Surrogate-model predictions

Compound  Theory  Remark  Result
V3Ge(100)/AuSn4(010) junction  ML-predicted r2SCAN+rVV10  -  ideal work of separation (W_sep) 2.35 J m-2
CoPt(101)/LiBr(110) junction  ML-predicted r2SCAN+rVV10  this method failed a lab check: work of separation  ideal work of separation (W_sep) 0.66 J m-2
CoPt(100)/RbGeI3(110) junction  ML-predicted r2SCAN+rVV10  this method failed a lab check: work of separation  ideal work of separation (W_sep) 1.57 J m-2
Ca(001) on LaB6(111) (calcium hexaboride structure)  ML-predicted r2SCAN+rVV10  this method has passed no lab check, and failed one on pairs that react  separation work 1.43 J m-2
R-3m PdCoO2(0001) on Pnnm CrB4(001)  ML-predicted r2SCAN+rVV10  -  ideal work of separation (W_sep) 5.27 J m-2
TaN(10-10) [P-62m]/PtGe(011) junction  ML-predicted r2SCAN+rVV10  -  ideal work of separation (W_sep) 2.79 J m-2
P6/mmm SrPd5(11-21) on P63/mmc Mo2GaC(0001)  ML-predicted r2SCAN+rVV10  -  ideal work of separation (W_sep) 3.99 J m-2
Ti3O(0001)/SrMg(111) junction  ML-predicted r2SCAN+rVV10  -  ideal work of separation (W_sep) 2.35 J m-2
Sn(110)/Ra(110) junction  ML-predicted r2SCAN+rVV10  -  ideal work of separation (W_sep) 1.57 J m-2
ZrRh3(100)/PtS(101) junction  ML-predicted r2SCAN+rVV10  this method failed a lab check: work of separation  ideal work of separation (W_sep) 3.01 J m-2
body-centered cubic W(110)/NiS(11-20) junction  ML-predicted r2SCAN+rVV10  -  ideal work of separation (W_sep) 3.57 J m-2
Cd(0001)–zircon-type ZrSiO4(100) interface  ML-predicted r2SCAN+rVV10  this method failed a lab check: a work of adhesion's change between two substrates  separation work 0.51 J m-2
Ag(100)/NdSb(100) junction  ML-predicted r2SCAN+rVV10  -  ideal work of separation (W_sep) 1.3 J m-2
FeCo(110)/V2B3(111) junction  ML-predicted r2SCAN+rVV10  -  ideal work of separation (W_sep) 4.2 J m-2
LaB6(111)/PrMg2(111) junction  ML-predicted r2SCAN+rVV10  -  ideal work of separation (W_sep) 2.23 J m-2
P-4m2 InGaSb2(100) [zincblende (110)] on P212121 Ag2SiO3(011)  ML-predicted r2SCAN+rVV10  -  ideal work of separation (W_sep) 1.57 J m-2
Fm-3m DyH2(111) on P3121 Te(10-10)  ML-predicted r2SCAN+rVV10  this method failed a lab check: work of separation  ideal work of separation (W_sep) 1.18 J m-2
Al(001)–rock salt-type KBr(001) interface  ML-predicted r2SCAN+rVV10  this method failed a lab check: a work of adhesion's change between two substrates  separation work 0.27 J m-2
I41/amd Mo2N(101) on Pm-3m TiIr3(100)  ML-predicted r2SCAN+rVV10  -  ideal work of separation (W_sep) 5.76 J m-2
Nb3Sn(111)/trigonal La2O3(0001) junction  ML-predicted r2SCAN+rVV10  this method failed a lab check: work of separation  ideal work of separation (W_sep) 1.84 J m-2
Zr9S2(001)/Ca2ZnN2(001) junction  ML-predicted r2SCAN+rVV10  this method failed a lab check: work of separation  ideal work of separation (W_sep) 2.03 J m-2
trigonal Pr2O3(0001)/Ba2PCl(10-14) junction  ML-predicted r2SCAN+rVV10  -  ideal work of separation (W_sep) 0.79 J m-2
ZrB2(10-11)/BP(110) junction  ML-predicted r2SCAN+rVV10  this method failed a lab check: work of separation  ideal work of separation (W_sep) 2.69 J m-2
HfGe2(021)/Os(10-10) junction  ML-predicted r2SCAN+rVV10  -  ideal work of separation (W_sep) 3.9 J m-2